Machine-learning estimates:

ML-r2SCAN run on tetragonal CaAl4Ga11Fe3 [I4/mmm] finished: imaginary part of the interband dielectric function at 1 eV = 43.2
ML-r2SCAN run on Zn2Sc3Rh2 [C2/m] finished: imaginary part of the interband dielectric function at 1 eV = 34.4
ML-r²SCAN+rVV10 run on monoclinic ZrMo2Se6 [C2/m] finished: imaginary part of the interband dielectric function at 1 eV = 9.4
ML-r2SCAN run on tetragonal YbSmMn9Se6 [I41/amd] finished: imaginary part of the interband dielectric function at 1 eV = 10.7
ML-r²SCAN+rVV10 run on orthorhombic La2YHfAs4 [Pmm2] finished: imaginary part of the interband dielectric function at 1 eV = 2.39
ML-r2SCAN run on CaY2Sn7 [Cmmm] finished: imaginary part of the interband dielectric function at 1 eV = 48.7
ML-r2SCAN run on RhWPt2 [P4/nmm] finished: imaginary part of the interband dielectric function at 1 eV = 58
ML-r2SCAN run on LuCuCd [P-62m] finished: imaginary part of the interband dielectric function at 1 eV = 29.3
ML-r2SCAN run on tetragonal Ca4Au3In [P4/mmm] finished: imaginary part of the interband dielectric function at 1 eV = 14.4
ML-r2SCAN run on Y4InSnN [Cmcm] finished: imaginary part of the interband dielectric function at 1 eV = 28.7
ML-r2SCAN run on hexagonal ScPt3Ga2 [P63/mmc] finished: imaginary part of the interband dielectric function at 1 eV = 29.6
ML-r2SCAN run on orthorhombic ZrIrAu [Cmcm] finished: imaginary part of the interband dielectric function at 1 eV = 25.8
ML-r2SCAN run on rhombohedral Hf2TaTiMn2Fe2 [R3m] finished: imaginary part of the interband dielectric function at 1 eV = 32.6
ML-r2SCAN run on monoclinic As2Zn2Ga [C2/m] finished: imaginary part of the interband dielectric function at 1 eV = 5.02
ML-r2SCAN run on Si6CuRh5 [Cmmm] finished: imaginary part of the interband dielectric function at 1 eV = 26.3
ML-r2SCAN run on Pt5Be3 [I4/mmm] finished: imaginary part of the interband dielectric function at 1 eV = 36.5
ML-r2SCAN run on Mg2In2Sn [C2/c] finished: imaginary part of the interband dielectric function at 1 eV = 69
ML-r2SCAN run on orthorhombic Sc5Sb3Te3N [Cmmm] finished: imaginary part of the interband dielectric function at 1 eV = 9.7
ML-r²SCAN+rVV10 run on monoclinic La6NiAs2CSeS4 [C2/m] finished: imaginary part of the interband dielectric function at 1 eV = 4.35
ML-r2SCAN run on Ti21In7As4Rh15 [Cmm2] finished: imaginary part of the interband dielectric function at 1 eV = 37.0
ML-r2SCAN run on rhombohedral Au2Mg15Zn2 [R-3m] finished: imaginary part of the interband dielectric function at 1 eV = 69
ML-r2SCAN run on orthorhombic La3RhAu [Cmcm] finished: imaginary part of the interband dielectric function at 1 eV = 39.5
ML-r2SCAN run on rhombohedral BaRh2Ni [R-3m] finished: imaginary part of the interband dielectric function at 1 eV = 37.6
ML-r2SCAN run on tetragonal ScAg2Al2 [I4/mmm] finished: imaginary part of the interband dielectric function at 1 eV = 24.5
ML-r2SCAN run on cubic Ti3Sm2Al18 [Fd-3m] finished: imaginary part of the interband dielectric function at 1 eV = 61
ML-r2SCAN run on monoclinic Sr2Y4Sn4Rh5Au5 [Pm] finished: imaginary part of the interband dielectric function at 1 eV = 29.0
ML-r2SCAN run on orthorhombic Ga2Ir2Al [Immm] finished: imaginary part of the interband dielectric function at 1 eV = 15.2
ML-r2SCAN run on O4PtIn5 [P4/mmm] finished: imaginary part of the interband dielectric function at 1 eV = 4.98
ML-r²SCAN+rVV10 run on tetragonal Sn3SbTe2 [I4mm] finished: imaginary part of the interband dielectric function at 1 eV = 46.9
ML-r2SCAN run on orthorhombic Zr3TiMn3Pt4 [Imm2] finished: imaginary part of the interband dielectric function at 1 eV = 39.4
ML-r2SCAN run on hexagonal YAgSn [P63mc] finished: imaginary part of the interband dielectric function at 1 eV = 10.5
ML-r2SCAN run on monoclinic ScGaFe2Se4O2 [C2/m] finished: imaginary part of the interband dielectric function at 1 eV = 6.0